Mn-Rh-Zn compound MnRh2Zn (Fm-3m), (111) facet by ML-r²SCAN -> E_ads of OH (r2SCAN) -0.7 eV